Properties predicted by machine learning for possibly hypothetical materials (not first-principles results):

[ML-DFT-r2SCAN] zirconium (Zr) (space group P63/mmc), dilute Y impurity: solution energy E_sol (elemental solute reference) = 0.35 eV
[ML-r2SCAN+rVV10 with HSE06 band edges] P63mc PbI2(0001) [4H polytype] on R-3m Sr2NI(0001): ΔEv (PbI2 relative to Sr2NI) = -0.56 eV
[ML-DFT-r2SCAN] PtNiO4 (space group P-1): bulk modulus K = 178 GPa
[ML-r2SCAN+rVV10] film of C15 NdPt2 (110) on cubic ScNiBi (110) (remark: this method failed a lab check): W_sep = 2.59 J m-2
[ML-r2SCAN+rVV10 with HSE06 band edges] trigonal Sb2Te (0001)/cubic CuCl (110) interface, fit 2 (remark: this method failed a lab check): Schottky barrier height for electrons = 1.42 eV
[ML-r2SCAN+rVV10] Al3Sc(111) on MoSi2(001) (molybdenum disilicide structure) (remark: this method failed a lab check): W_sep = 2.72 J m-2
[ML-DFT-r2SCAN] Cl in Au at 750 K: intergranular segregation free energy = -0.51 eV
[ML-HSE06 + SOC] interface of Al0.625Ga0.375As0.8125Sb0.1875 with Ge (substrate: In0.625Al0.375As(001)) (remark: this method failed a lab check): ΔEv (Al0.625Ga0.375As0.8125Sb0.1875 relative to Ge) = -0.72 eV
[ML-DFT-r2SCAN] amorphous Fe44Hf29Sc27 oxide (remark: a learned potential made the glass): static relative permittivity = 18.3
[ML-DFT-r2SCAN] Cu11Au7Sc2 (space group Cm), (111) facet: specific surface energy = 1.38 J m-2
[ML-r2SCAN+rVV10] Hf22.4Sc12.8Zr4.8O32.4N27.6 glass (remark: a learned potential made the glass): E_form = -2.80 eV per atom
[ML-r2SCAN+U and HSE06] CaMnO2 (space group Pmmn): static k value = 22.2
[ML-RPBE] La2CoZnBi (space group P4/mmm), (110) surface: ΔE_ads(CH3) at the RPBE level = 0.50 eV
[ML-r2SCAN+rVV10] TiSe2/single-layer MoSSe (S side down) contact: unrelaxed separation energy per unit area = 0.28 J m-2
[ML-DFT-r2SCAN] Ta4SnC2As (space group P-6m2), Ta_C + C_Ta antisite pair, charge: 0: swap energy ΔE_swap for two nearby atoms = 6.75 eV
[ML-DFT-r2SCAN] CrPuO6 (space group C2) (remark: without LO-TO splitting): maximum zone-center phonon frequency (no LO-TO splitting) = 1005 cm-1
[ML-r2SCAN+rVV10 with HSE06 band edges] monolayer GaTe on CuZn(110) (remark: this method failed a lab check): Schottky barrier height for electrons = 0.58 eV
[ML-r2SCAN+rVV10] divanadium pentoxide (V2O5) (space group Pnma), absolute temperature 300 K: lattice thermal conductivity κ_pure of isotopically pure material = 3.5 W/(m K)
[ML-DFT-HSE06] Ni2Sc2O7 (space group Fd-3m), Ag substituting for Ni (AgNi) (remark: further charges may be stable): (1+/0) thermodynamic transition level above the valence band edge = 0.60 eV
[ML-RPBE] Ir2AsO5 (space group P21/c), (100) facet: carbon adsorption energy calculated with the RPBE functional = 3.58 eV
[ML-DD-RSH-CAM] Cs2Al2Si3O10 (space group Fdd2), N substituting for O (NO) (remark: further charges may be stable): (1+/0) thermodynamic transition level above the valence band edge = 2.61 eV
[ML-r2SCAN+rVV10] amorphous Ge24Se54Te22 (remark: a learned potential made the glass): ρ = 4.53 g cm⁻³
[ML-r2SCAN+rVV10 with HSE06 band edges] Cu (110)/single-layer GeS contact (remark: this method failed a lab check): Schottky barrier height for electrons = 0.91 eV
[an ML model of a dielectric-dependent hybrid + SOC] Na0.5Ag0.5SbO3/PbTiO3 on BiInO3(001) (remark: this method failed a lab check): ΔEc (PbTiO3 relative to Na0.5Ag0.5SbO3) = 1.46 eV